Surrogate-model predictions

ML-HSE06 hybrid DFT gives the Lu_Si-S_O complex in α-quartz SiO2 (remark: shallow levels aren't counted) an E(4+/3+) - E_VBM of 0.14 eV.
ML-r2SCAN meta-GGA predicts that Ge-vacancy-assisted migration of Ge-site Ga in diamond-cubic Ge (No. 227) (neutral charge state) has a migration barrier of 0.86 eV.
ML-estimated HSE06 hybrid DFT gives diffusion of interstitial H in zinc-blende ZnTe (No. 216) (1+ charge state) a migration barrier of 0.5 eV.
estimated HSE06 hybrid DFT gives the Se_O-Li_i complex in m-HfO2 (remark: shallow levels aren't counted) an E(5+/3+) - E_VBM of 0.99 eV.
estimated HSE06 hybrid DFT predicts that the N_P-Se_P complex in zinc-blende GaP (No. 216) has a binding energy for Fermi level at the valence band maximum (positive means attraction) of 0.04 eV.
ML-predicted HSE06 hybrid DFT gives Ag on In's site next to Nb on Ga's site in CuAu-I ordered InGaAs2 (P-4m2) (an ordered alloy) a binding energy for Fermi level in the middle of the gap (positive means attraction) of 1 eV.
ML-predicted HSE06 hybrid DFT gives the Al_Si-O_Si complex in 3C-SiC (No. 216) (remark: shallow levels aren't counted) an acceptor ionization energy (0/-) of 1.72 eV.
estimated HSE06 hybrid DFT gives the Fe_Mo-Se_S complex in molybdenite (MoS2) (No. 194) a binding energy for Fermi level at the valence band maximum (positive means attraction) of -0.05 eV.
ML-estimated HSE06 hybrid DFT predicts that Br on O's site next to Ti on Ga's site in beta-Ga2O3 (C2/m) has a binding energy for (Br_O–Ti_Ga)⁺ from Br_O⁺ + Ti_Ga⁰ (positive means attraction) of -0.04 eV.
ML-predicted HSE06 hybrid DFT gives the Be_Zr-Ge_Zr complex in m-ZrO2 (remark: shallow levels aren't counted) a donor ionization energy (+/0) of 4.44 eV.
surrogate HSE06 hybrid DFT predicts that Ca on Zr's site next to La on Hf's site in HfZrO4 (Pc) (an ordered alloy) has a binding energy for (Ca_Zr–La_Hf)⁺ from Ca_Zr⁰ + La_Hf⁺ (positive means attraction) of 0.75 eV.
surrogate HSE06 hybrid DFT predicts that Be on Ga's site next to Hf on Ga's site in wurtzite GaN (P63mc) has a binding energy for (Be_Ga–Hf_Ga)⁰ from Be_Ga⁻ + Hf_Ga⁺ (positive means attraction) of 0.59 eV.
ML-estimated r2SCAN meta-GGA gives O-vacancy-assisted migration of O-site P in bixbyite Y2O3 (No. 206) (1+ charge state) a migration barrier of 2.04 eV.
ML-predicted HSE06 hybrid DFT gives the C_O-N_i complex in rutile GeO2 (No. 136) a binding energy for (C_O–N_i)⁵⁺ from C_O⁴⁺ + N_i⁺ (positive means attraction) of 2.31 eV.
ML-predicted HSE06 hybrid DFT gives the Ag_Si-Co_i complex in c-Si a binding energy for Fermi level in the middle of the gap (positive means attraction) of 0.88 eV.
surrogate HSE06 hybrid DFT predicts that the Cl_O-Lu_Al complex in alpha-Al2O3 (remark: shallow levels aren't counted) has an E(2+/+) - E_VBM of 0.28 eV.
ML-predicted r2SCAN meta-GGA gives diffusion of interstitial Se in rhombohedral LiTaO3 (No. 161) (2- charge state) a migration barrier of 1.19 eV.
ML-predicted r2SCAN meta-GGA gives diffusion of interstitial W in tetragonal SrTiO3 (No. 140) (2+ charge state) a migration barrier of 1.95 eV.
ML-predicted HSE06 hybrid DFT gives Al on B's site next to interstitial Ni in BN (F-43m) (remark: shallow levels aren't counted) an E(-/2-) - E_VBM of 5.44 eV.
estimated HSE06 hybrid DFT predicts that the F_P-P_In complex in zinc-blende InP (remark: shallow levels aren't counted) has an E(2+/+) - E_VBM of 0.97 eV.
estimated HSE06 hybrid DFT gives the C_i-H_i complex in wurtzite AlN (No. 186) (remark: shallow levels aren't counted) an E(-/3-) - E_VBM of 5.03 eV.
estimated HSE06 hybrid DFT gives the Cl_C-O_i complex in cubic diamond (C) a binding energy for (Cl_C–O_i)⁺ from Cl_C⁺ + O_i⁰ (positive means attraction) of 3.7 eV.
ML-r2SCAN meta-GGA gives vanadium migration by the interstitial mechanism in CdTe (F-43m) (zinc-blende, charge +1) a migration barrier of 0.74 eV.
estimated HSE06 hybrid DFT gives the Ge_Zn-Re_Zn complex in B4 ZnO a binding energy for (Ge_Zn–Re_Zn)²⁺ from Ge_Zn⁺ + Re_Zn⁺ (positive means attraction) of -0.2 eV.
ML-predicted r2SCAN meta-GGA predicts that diffusion of interstitial Sn in bulk 2H-WSe2 (No. 194) (neutral charge state) has a migration barrier of 1.32 eV.
estimated HSE06 hybrid DFT predicts that the Fe_Si-V_N complex in β-Si3N4 (remark: shallow levels aren't counted) has an E(2+/+) - E_VBM of 0.81 eV.
ML-estimated HSE06 hybrid DFT gives O on S's site next to a vacancy of S in zinc-blende ZnS (F-43m) a binding energy for (O_S–V_S)²⁺ from O_S⁰ + V_S²⁺ (positive means attraction) of 0.21 eV.
ML-predicted HSE06 hybrid DFT predicts that Be on In's site next to O on In's site in bixbyite In2O3 (Ia-3) has a binding energy for (Be_In–O_In)⁺ from Be_In⁰ + O_In⁺ (positive means attraction) of 1.19 eV.
surrogate HSE06 hybrid DFT gives the Mg_Ga-W_Ga complex in ZB GaAs a binding energy for (Mg_Ga–W_Ga)⁰ from Mg_Ga⁻ + W_Ga⁺ (positive means attraction) of 0.35 eV.
ML-predicted HSE06 hybrid DFT predicts that the In_Mg-V_O complex in B1 MgO has a binding energy for Fermi level in the middle of the gap (positive means attraction) of 0.58 eV.
ML-HSE06 hybrid DFT predicts that the N_O-Na_i complex in sinoite (Si2N2O) has a binding energy for Fermi level at the valence band maximum (positive means attraction) of -0.14 eV.
estimated HSE06 hybrid DFT gives the Ge_Sn-Si_O complex in rutile SnO2 (remark: shallow levels aren't counted) an E(2+/0) - E_VBM of 2.44 eV.